Output of a DFT surrogate (not simulated directly):

an ML model of the study of adsorption in HSE06 (starting from r2SCAN's structures) gives the (100) surface of ZnAg3Pt5Au10 (space group Pmma) an adsorption energy of Cl by HSE06 of -0.48 eV. an ML model of the study of adsorption in HSE06 (starting from r2SCAN's structures) predicts that the (10-17) facet of HfTaC2 (space group R-3m, rhombohedral) has an adsorption energy of N by HSE06 of -0.37 eV. an ML model of the study of adsorption in HSE06 (starting from r2SCAN's structures) gives the (10-2) facet of MgSnTe2 (space group Pm, monoclinic) an adsorption energy of O by HSE06 of 0.69 eV. an ML model of the study of adsorption in HSE06 (starting from r2SCAN's structures) predicts that the (110) facet of Ca4Co3Th3 (space group I-43d, cubic) has an adsorption energy of O by HSE06 of -2.89 eV. ML-r2SCAN predicts that the (100) facet of Al5ZnRu6 (space group Immm, orthorhombic) has an adsorption energy of OOH by r2SCAN of 2.92 eV. ML-BEEF-vdW, on RPBE's structures predicts that the (101) facet of Cu3Pd4Ti2 (space group C2/m, monoclinic) has an adsorption energy of H by BEEF-vdW of -0.41 eV. ML-r2SCAN gives the (011) surface of Y6Ir5Ag (space group Immm) an adsorption energy of H by r2SCAN of -0.93 eV. ML-RPBE predicts that the (001) facet of Ni14MnAs (space group P4/mmm, tetragonal) has an adsorption energy of O by RPBE of 0.45 eV.